| compound | symmetry | case | functional | remark | result |
|---|---|---|---|---|---|
| potassium niobate/K₀.₅Ag₀.₅Ta₀.₂₅Nb₀.₇₅O₃ heterojunction, (001) orientation, at the in-plane lattice constant of Ba₀.₅Pb₀.₅TiO₃ | - | - | an ML model of a dielectric-dependent hybrid+SOC | this method failed a lab check | hole barrier from KNbO₃ into K₀.₅Ag₀.₅Ta₀.₂₅Nb₀.₇₅O₃ -0.26 eV |
| C₁₉H₁₅F₃N₂ | P-1 | - | ML-r2SCAN+rVV10 | - | effective mass (holes) 10.0 m0 |
| Ni₉Mn₄Zr₄Ba₁₂ | P6₃mc | - | ML-DFT-r2SCAN | - | plasma energy ħω_p 1.19 eV |
| Hf₃AlN(001) [Cmcm]/InGaAs₂(100) [P-4m2] [zincblende (110)] | - | - | ML-r2SCAN+rVV10 | this method failed a lab check | interfacial work of separation 2.11 J/m^2 |
| AlGaAs (Al fraction 0.625)/AlAsP (P fraction 0.5) heterojunction, (001) orientation, at the in-plane lattice constant of In₀.₁₂₅Al₀.₈₇₅As | - | - | ML-HSE06+SOC | this method failed a lab check | electron barrier from Al₀.₆₂₅Ga₀.₃₇₅As into AlAs₀.₅P₀.₅ -0.44 eV |
| Sr3Ca3Mn6Pd4Rh | P1 | - | ML-DFT-r2SCAN | - | E_f -0.34 eV per atom |
| amorphous As34Sb19Se47 | - | - | ML-r2SCAN+D3 | a learned potential made the glass | form. energy -0.04 eV per atom |
| melt-quenched amorphous Sr₀.₅₉Ga₀.₄₁OxNy (N/(N+O) = 0.32) | - | - | an ML model of a learned potential | - | mass density ρ_m 4.38 g/cm3 |
| GeO2N | Pm | - | ML-r2SCAN+rVV10 | without LO-TO splitting | highest Γ-point phonon frequency 2590 1/cm |
| zinc oxide (0001) covered by Zr₂Ni | - | - | ML-r2SCAN with HSE06 band edges | this method failed a lab check | n-type SBH -0.32 eV |
| Nb₃RhO₆ | R-3 | - | ML-DFT-r2SCAN | - | r2SCAN high-frequency relative permittivity 13.3 |
| C₁₆H₁₈Cs₂Sb₄O₁₂As₂ | P-1 | - | ML-r2SCAN+rVV10 | - | effective mass (holes) 4.0 m0 |
| Ca2ZnN2 | I4/mmm | interstitial N | ML-r2SCAN with HSE06 band edges | further charges may be stable | ε(+1/0) − E_v 0.46 eV |
| Ba9TiO11 | P4 | - | ML-r2SCAN+rVV10 | - | effective mass (holes) 1.70 m0 |
| La16Bi15ScO48 | R3 | - | ML-DFT-HSE06 | - | estimated bandgap 3.89 eV |
| AuCaSrSb | F-43m | - | ML-DFT-HSE06 | - | estimated bandgap 0.59 eV |